Estimated by a model fitted to DFT

| Compound | Symmetry | Case | Functional | Remark | Result |
|---|---|---|---|---|---|
| SnO | P4/nmm, No. 129 | Geᵢ migration, tetragonal, doubly negative | ML-predicted HSE06 hybrid DFT | - | migration barrier 0.95 eV |
| wurtzite AlN | - | pair made of iron substituting for aluminum and germanium substituting for aluminum (Fe_Al–Ge_Al) | estimated HSE06 hybrid DFT | - | binding energy (positive = bound) for Fe_Al⁻¹ + Ge_Al⁺¹ -> (Fe_Al–Ge_Al)⁰ 0.62 eV |
| CaF2 | Fm-3m | Zr on Ca's site next to interstitial O | ML-HSE06 hybrid DFT | - | binding energy (positive = bound) for Zr_Ca⁺² + Oᵢ⁰ -> (Zr_Ca–Oᵢ)⁺² 0.27 eV |
| diamond cubic Si | Fd-3m, No. 227 | pair made of a substitutional silver impurity and a substitutional bismuth impurity (Ag_Si–Bi_Si) | estimated HSE06 hybrid DFT | shallow levels aren't counted | (0/-1) thermodynamic transition level above the valence band edge 0.74 eV |
| Sc2O3 | Ia-3 | Hf migration by the interstitial mechanism, bixbyite, charge +2 | ML-estimated r2SCAN meta-GGA | - | migration barrier 2.17 eV |
| wurtzite ZnO | - | pair made of a potassium interstitial and a vanadium interstitial | ML-predicted HSE06 hybrid DFT | - | binding energy (positive = bound) for Kᵢ⁺¹ + vanadiumᵢ⁺² -> (Kᵢ–vanadiumᵢ)⁺³ -0.8 eV |
| diamond (C) | - | pair made of a hydrogen interstitial and a manganese interstitial (Hᵢ–Mnᵢ) | surrogate HSE06 hybrid DFT | - | binding energy (positive = bound) for Hᵢ⁰ + Mnᵢ⁺¹ -> (Hᵢ–Mnᵢ)⁺¹ 2.88 eV |
| zinc-blende CdTe | F-43m | Al on Cd's site next to a vacancy of Te | estimated HSE06 hybrid DFT | - | binding energy (positive = bound) for E_F at the VBM -0.7 eV |
| β-SiC | - | pair made of phosphorus substituting for silicon and sulfur substituting for carbon (P_Si–S_C) | ML-predicted HSE06 hybrid DFT | - | binding energy (positive = bound) for E_F at the VBM -1.47 eV |
| zinc-blende SiGe | - | pair made of a carbon interstitial and a copper interstitial (Cᵢ–Cuᵢ), ordered alloy | ML-HSE06 hybrid DFT | shallow levels aren't counted | (0/-1) thermodynamic transition level above the valence band edge 0.61 eV |
| diamond-cubic Ge | - | pair made of a substitutional arsenic impurity and a substitutional tellurium impurity (As_Ge–Te_Ge) | ML-estimated HSE06 hybrid DFT | - | binding energy (positive = bound) for As_Ge⁺¹ + Te_Ge⁺² -> (As_Ge–Te_Ge)⁺³ -0.86 eV |
| α-Al₂O₃ | R-3c, No. 167 | pair made of carbon substituting for oxygen and lutetium substituting for aluminum (C_O–Lu_Al) | ML-estimated HSE06 hybrid DFT | - | binding energy (positive = bound) for C_O⁻¹ + Lu_Al⁰ -> (C_O–Lu_Al)⁻¹ 0.07 eV |
| α-quartz GeO2 | P3121 | Zn on Ge's site next to interstitial Cu | surrogate HSE06 hybrid DFT | - | binding energy (positive = bound) for E_F at the CBM 0.74 eV |
| Si2N2O | Cmc21 | Mn on Si's site next to interstitial N | estimated HSE06 hybrid DFT | - | binding energy (positive = bound) for neutral pair from neutral constituents 1.23 eV |
| ferroelectric orthorhombic HfO₂ | - | pair made of iron substituting for hafnium and titanium substituting for hafnium (Fe_Hf–Ti_Hf) | ML-predicted HSE06 hybrid DFT | shallow levels aren't counted | (+1/0) thermodynamic transition level above the valence band edge 0.87 eV |
| InGaZnO4 | P2/m | Ar migration by the interstitial mechanism, ordered crystalline, charge 0 | estimated HSE06 hybrid DFT | - | migration barrier 1.02 eV |
| β-Ga2O3 | C2/m | Mg on Ga's site next to Ta on Ga's site | ML-estimated HSE06 hybrid DFT | shallow levels aren't counted | (+2/+1) thermodynamic transition level above the valence band edge 0.15 eV |
| cassiterite (SnO₂) | - | pair made of manganese substituting for tin and sulfur substituting for oxygen (Mn_Sn–S_O) | ML-HSE06 hybrid DFT | - | binding energy (positive = bound) for neutral pair from neutral constituents 0.37 eV |
| cubic ZnTe | - | pair made of lanthanum substituting for zinc and the tellurium vacancy (La_Zn–V_Te) | ML-estimated HSE06 hybrid DFT | - | binding energy (positive = bound) for La_Zn⁺¹ + V_Te⁰ + e⁻ -> (La_Zn–V_Te)⁰ 0.78 eV |
| cubic Y₂O₃ | - | pair made of calcium substituting for yttrium and a beryllium interstitial (Ca_Y–Beᵢ) | ML-estimated HSE06 hybrid DFT | shallow levels aren't counted | (+1/-1) thermodynamic transition level above the valence band edge 4.73 eV |
| wurtzite BeO | P63mc | Ta on Be's site next to interstitial F | ML-predicted HSE06 hybrid DFT | shallow levels aren't counted | (-2/-4) thermodynamic transition level below the conduction band edge 0.38 eV |
| beta-Si₃N₄ | - | pair made of gallium substituting for silicon and an oxygen interstitial (Ga_Si–Oᵢ) | estimated HSE06 hybrid DFT | - | binding energy (positive = bound) for neutral pair from neutral constituents 0.49 eV |
| zinc-blende GaSb | - | pair made of beryllium substituting for gallium and a nickel interstitial (Be_Ga–Niᵢ) | ML-estimated HSE06 hybrid DFT | - | binding energy (positive = bound) for Be_Ga⁻¹ + Niᵢ⁰ -> (Be_Ga–Niᵢ)⁻¹ 0.17 eV |
| B3 AlAs | - | pair made of calcium substituting for aluminum and tin substituting for aluminum (Ca_Al–Sn_Al) | estimated HSE06 hybrid DFT | shallow levels aren't counted | (+1/0) thermodynamic transition level below the conduction band edge 2.04 eV |
| HfZrO₄ | Pc, No. 7 | pair made of barium substituting for hafnium and titanium substituting for hafnium (Ba_Hf–Ti_Hf), ordered alloy | estimated HSE06 hybrid DFT | shallow levels aren't counted | (0/-2) thermodynamic transition level above the valence band edge 1.66 eV |
| CuAu-I ordered InGaAs₂ | - | pair made of molybdenum substituting for indium and a chromium interstitial (Mo_In–Crᵢ), ordered alloy | estimated HSE06 hybrid DFT | shallow levels aren't counted | (+2/+1) thermodynamic transition level above the valence band edge 0.03 eV |
| wurtzite GaN | P6₃mc, No. 186 | pair made of bromine substituting for nitrogen and calcium substituting for gallium (Br_N–Ca_Ga) | surrogate HSE06 hybrid DFT | - | binding energy (positive = bound) for Br_N⁺² + Ca_Ga⁻¹ -> (Br_N–Ca_Ga)⁺¹ 1.2 eV |
| hexagonal BN | - | pair made of beryllium substituting for boron and a vanadium interstitial | ML-predicted HSE06 hybrid DFT | - | binding energy (positive = bound) for E_F at the VBM 2.27 eV |
| monoclinic ZrO₂ | P2₁/c, No. 14 | pair made of lanthanum substituting for zirconium and a chlorine interstitial (La_Zr–Clᵢ) | ML-HSE06 hybrid DFT | - | binding energy (positive = bound) for La_Zr⁰ + Clᵢ⁺¹ -> (La_Zr–Clᵢ)⁺¹ 0.95 eV |
| zinc-blende GaP | - | pair made of beryllium substituting for gallium and zirconium substituting for gallium (Be_Ga–Zr_Ga) | estimated HSE06 hybrid DFT | - | binding energy (positive = bound) for Be_Ga⁻¹ + Zr_Ga⁰ -> (Be_Ga–Zr_Ga)⁻¹ 0.15 eV |
| LiTaO₃ | R3c, No. 161 | Mnᵢ migration, rhombohedral, net charge 0 | ML-HSE06 hybrid DFT | - | migration barrier 0.96 eV |
| antiferrodistortive SrTiO₃ | - | pair made of boron substituting for strontium and indium substituting for strontium (B_Sr–In_Sr) | ML-HSE06 hybrid DFT | shallow levels aren't counted | (0/-1) thermodynamic transition level above the valence band edge 3.32 eV |